Machine-learning estimates, not calculations

| Formula | Space group | Case | Functional | Remark | Result |
|---|---|---|---|---|---|
| wurtzite GaN | P63mc | substitutional Be on the Ga sublattice paired with interstitial Ni | ML-HSE06 | shallow levels aren't counted | +1/0 transition level relative to the CBM (downward) 1.58 eV |
| monoclinic HfO2 | - | Li_Hf-O_i complex | estimated HSE06 | shallow levels aren't counted | transition level below conduction band (+1/0) 4.59 eV |
| 4H-SiC | - | F_C substitution beside a Cl_C substitution | surrogate HSE06 | shallow levels aren't counted | distance of the 0/-1 level below the conduction band 0.23 eV |
| zinc-blende SiGe | - | V_Ge defect and Ca on the Si sublattice side by side, an ordered alloy | ML-HSE06 | shallow levels aren't counted | 0/-1 thermodynamic level below the CBM 0.64 eV |
| zinc-blende InP | - | first-neighbour pair formed by one In atom in an interstitial position and F at an interstitial site | estimated HSE06 | shallow levels aren't counted | energy of the +2/0 transition below the conduction band bottom 0.44 eV |
| diamond cubic Si | - | P on Si's site next to interstitial H | estimated HSE06 | shallow levels aren't counted | transition level below conduction band (+2/0) 1.06 eV |
| crystalline InGaZnO4, with Ga and Zn ordered in rows | - | B_In-V_Zn pair | estimated HSE06 | shallow levels aren't counted | ε(+1/-1) measured down from the conduction band edge 1.72 eV |
| rhombohedral LaAlO3 | - | nearest-neighbor pair of a Ti atom occupying a La site and Ag on the La site | ML-predicted HSE06 | shallow levels aren't counted | depth of the +2/+1 level below the CBM 5.27 eV |